a-FeCoSi (atomic ratio Fe:Co:Si = 68:5:27)
functional: ML-r2SCAN meta-GGA
remark: a learned potential made the glass
mean bond length: 2.560 Å

CoNi3Sn2 in #15
functional: ML-r2SCAN meta-GGA
largest atomic moment: 1.62 μB

As2O6Sr in #193
functional: ML-r2SCAN meta-GGA
strongest infrared line: 527 cm-1

GaNpSe6V2 in #11
functional: ML-HSE06 hybrid DFT
estimated band gap with spin-orbit coupling: 1.08 eV

NpRb3S4 in #13
functional: ML-r2SCAN+rVV10 shifted to the HSE06 gap
refractive index at 589 nm: 2.38

O9Rb6W2 in #87, 300 K
functional: ML-r2SCAN meta-GGA
frequency below which heat is carried (50%): 24.2 cm-1

CaBiInB2O7 in Cmm2
functional: ML-r2SCAN meta-GGA
hole Frohlich coupling: 5.6

Mg3Pd4Zr in #123
functional: ML-r2SCAN meta-GGA
cohesive energy: 4.08 eV/atom

Ba5Sr5Sc2Al6Ga6 in F-43m
functional: ML-r2SCAN meta-GGA
universal anisotropy index: 0.104

AuBr2CsF in #139
functional: ML-r2SCAN+rVV10
net moment: 0.000 μB/atom

HgS2Zr6 in #189
functional: ML-r2SCAN meta-GGA
bulk over shear modulus: 2.22

H27C20I2Cl3 in #39
functional: ML-r2SCAN+rVV10
electron density of states mass: 6.3 m_e